Properties predicted by machine learning for materials that may not exist (not simulated directly):

Ca impurity in Al at T = 800 K / ML-DFT (r2SCAN) / Gibbs free energy of grain boundary segregation: -1.1 eV
La impurity in Ir at T = 750 K / ML-DFT (r2SCAN) / Gibbs free energy of grain boundary segregation: -2.2 eV